Y2MgPt3 in P-3m1
functional: ML-r2SCAN
dip reflectance: 30.3 %